# A fitted model's guesses for materials that may not exist (not calculations)

When amorphous Ta49Sb31Al20 oxide is calculated with ML-r2SCAN meta-GGA (remark: a learned potential made the glass), the formation energy per atom is -2.63 eV atom⁻¹.